{"formula": "Ag3Ga(PO4)2", "sg": "Pc", "case": "(010) surface", "xc": "ML-r²SCAN", "surface energy γ [J m-2]": 0.59}
{"formula": "Ce3Hf2N4", "sg": "Immm", "case": "(001) surface", "xc": "ML-r²SCAN", "surface energy γ [J m-2]": 1.25}